Approximate values from a learned model for materials that may not exist (not simulated directly).

We ran ML-r2SCAN+rVV10 on MgV2O6·2H2O (C2/m) and found that its predicted E$_{gap}$ is 3.28 eV.